compound, symmetry, case, method, remark, result
hexagonal zirconium(101̄1)/orthorhombic palladium monosilicide (011), -, -, ML-r2SCAN+rVV10, this method failed a lab check, work of separation 3.83 J/m²
orthorhombic V₆Si₅(010)/t-HfO₂(001) contact, -, -, ML-r2SCAN+rVV10 with HSE06 band edges, this method failed a lab check, electron barrier 1.71 eV
cubic TcSb, "P2₁3, No. 198", "Sb_Tc + Tc_Sb antisite pair, charge: 0", ML-r2SCAN+rVV10, -, energy to exchange two nearby atoms 3.11 eV
Ti2Ni4P3, C2/m, "neutral Ni vacancy, Ni-rich", ML-r2SCAN+rVV10, -, formation energy 0.82 eV
Li7WN7, P-1, -, ML-DFT (r2SCAN), -, static dielectric constant 10.1
HfTi2N3, I4/mmm, -, ML-DFT (r2SCAN), -, bulk modulus 282 GPa
triclinic Ga₂AlCa₄N₅, "P1̄, No. 2", -, ML-DFT (r2SCAN), -, mean electron effective mass 0.68 electron masses
V3Pt on AlGaAs2(001), -, -, ML-r2SCAN with HSE06 band edges, this method failed a lab check, electron barrier 0.96 eV
monoclinic Os₃Gd₂Ba₆O₁₈, "C2/m, No. 12", -, ML-DFT (r2SCAN), -, shear modulus 55 GPa
AlAu on amorphous HfO2, -, -, ML-DFT (r2SCAN), a learned potential made the glass; this method failed a lab check, effective work function 3.66 eV
Y₃Si₅/β-Ga₂O₃(001) Schottky junction, -, -, ML-r2SCAN with HSE06 band edges, this method failed a lab check, electron barrier -0.10 eV
"glassy Se-Ge-Sb (30 at.% Ge and 12 at.% Sb, balance Se)", -, -, ML-r2SCAN+rVV10, a learned potential made the glass, Young's modulus 21.3 GPa
TiS3, P21/m, P on S's site, ML-r2SCAN+rVV10 with HSE06 band edges, further charges may be stable, transition level above valence band (0/-1) 0.51 eV
glassy Si₂₇.₃Sc₁₁.₇O₃₉.₁N₂₂, -, -, ML-hybrid DFT (HSE06), a learned potential made the glass, predicted gap with tail states 4.22 eV
SnO2-terminated barium stannate (001)/antimony(0001) interface, -, -, ML-r2SCAN+rVV10, this method failed a lab check, work of separation 0.65 J/m²
Pd host with In solute at T = 500 K, -, -, ML-DFT (r2SCAN), -, free energy of segregation to grain boundaries -0.12 eV
triclinic AgSb₅O₈, "P1̄, No. 2", -, ML-hybrid DFT (HSE06), -, predicted band gap 3.19 eV
tetragonal Ag₃Cs₃Sb₂, "I4cm, No. 108", -, ML-r2SCAN and r2SCAN+rVV10, -, static dielectric constant 10.9
triclinic SnCo₂As₂O₈, "P1, No. 1", -, ML-r2SCAN+U, -, shear modulus 42.1 GPa
amorphous SiO2/HfO2 with an oxide layer of 75% Zr and 25% La, -, -, ML-DFT (r2SCAN), a learned potential made the glass; this method failed a lab check; the HfO2 is largely crystalline, threshold shift -0.257 V
Fm-3m Rb2TeCl6(110) on P42/mnm TiO2(101), -, -, ML-r2SCAN+rVV10 with HSE06 band edges, -, valence offset (film less substrate) -0.08 eV
LiMg2AlF8, P-421m, -, ML-hybrid DFT (HSE06), -, electronic permittivity 1.91
hafnium nitride (100)/zirconium nitride chloride monolayer, -, -, ML-r2SCAN+rVV10 with HSE06 band edges, this method failed a lab check, electron barrier -0.25 eV
trigonal ordered In₀.₈₇₅Al₀.₁₂₅As, "P3m1, No. 156", Eu dopant on an In site, ML-r2SCAN with HSE06 band edges, further charges may be stable, transition level above valence band (0/-1) 0.36 eV
crystalline Re3Nb on amorphous ZrO2 with 7 O/nm² between them, -, -, ML-DFT (r2SCAN), a learned potential made the glass; this method failed a lab check, effective work function 4.48 eV
hexagonal Ta₂Ba₅O₉Cl₂, "P6̄, No. 174", -, ML-r2SCAN+U, -, hole mass 7.3 m_e
AgAsO2, R-3m, -, ML-DFT (r2SCAN), -, static dielectric constant 23.6
monoclinic Ti₆Sr₂RbTe₃PO₁₉, "Cm, No. 8", -, ML-r2SCAN+rVV10, -, predicted band gap 2.22 eV
trigonal InBaLiF₆, "P3̄1c, No. 163", -, ML-DFT (r2SCAN), -, mean electron effective mass 0.67 electron masses
monoclinic NbAl₃O₆, "P2₁/c, No. 14", (101)-oriented surface, ML-r2SCAN+rVV10, -, ionization potential 4.45 eV
orthorhombic Ga₅Pt₃Ca₂, "Cmc2₁, No. 36", -, ML-DFT (r2SCAN), -, plasma energy in r2SCAN 3.71 eV
monoclinic Ga₆Ho₃CeS₁₅, "P2₁/m, No. 11", evaluated at temperature T = 300 K, ML-DFT (r2SCAN), -, isotopically pure lattice thermal conductivity 1.39 W/(m K)